Estimated by a model fitted to DFT

{"compound": "GaSb", "space_group": "F-43m", "system": "Na on the Ga site paired with a Ga vacancy in the +1 charge state, zinc-blende", "method": "ML-predicted HSE06", "migration barrier [eV]": 1.66}
{"compound": "3C-SiC", "space_group": "F-43m", "system": "one Cl atom in place of a host C atom immediately neighbouring a single Si vacancy", "method": "ML-estimated HSE06", "binding energy, neutral complex from neutral partners [eV]": 5.89}
{"compound": "monoclinic ZrO2", "system": "Be_i defect in the first coordination shell of In occupying one Zr site", "method": "ML-estimated HSE06", "binding energy when E_F lies at the conduction band's bottom [eV]": 0.07}
{"compound": "α-quartz SiO2", "space_group": "P3221", "system": "Cu_i-H_i pair", "method": "ML-HSE06", "charge-conserving binding energy for Cu_i(+2) + H_i(+1) → Cu_i–H_i(+3) [eV]": -1.79}
{"compound": "quartz-type GeO2", "system": "Cu(i)^0", "method": "ML-r2SCAN", "hopping barrier for long-range diffusion [eV]": 0.25}
{"compound": "monoclinic Ga2O3", "system": "substitutional N on the O site in the first coordination shell of Ta at a site normally held by Ga", "method": "ML-predicted HSE06", "stabilization energy of the pair in N_O(-1) + Ta_Ga(+2) → N_O–Ta_Ga(+1) [eV]": 1.27}
{"compound": "Sc2O3", "space_group": "Ia-3", "system": "diffusing N interstitials with charge +1, bixbyite", "method": "ML-HSE06", "hopping barrier for long-range diffusion [eV]": 1.99}
{"compound": "wurtzite ZnO", "system": "substitutional S on the O site paired with the Mo-on-Zn substitution at nearest-neighbour distance", "method": "estimated HSE06", "remark": "shallow levels aren't counted", "+3/+2 charge-state transition energy above the VBM [eV]": 0.83}
{"compound": "wurtzite GaN", "space_group": "P63mc", "system": "Ta substituting for Ga next to a single N vacancy", "method": "ML-predicted HSE06", "binding energy (positive if they attract) (Ta_Ga(0) + v_N(+1) → Ta_Ga–v_N(+1)) [eV]": 1.45}
{"compound": "rutile SnO2", "system": "chlorine at an oxygen site paired with a carbon interstitial", "method": "ML-predicted HSE06", "binding energy (Fermi level at mid-gap) [eV]": -1.38}
{"compound": "TiSi2", "space_group": "Fddd", "system": "K_Ti + V_Ti complex, C54", "method": "surrogate r2SCAN", "diffusion barrier [eV]": 3.47}
{"compound": "Ge-I", "system": "V_Ge-Fe_i complex", "method": "ML-HSE06", "E_B (neutral) [eV]": 1.96}